# Estimates from a network trained on simulations for possibly hypothetical materials

[ML-HSE06 hybrid DFT] orthorhombic Sr₂FeO₃Br (Immm): electronic permittivity = 4.05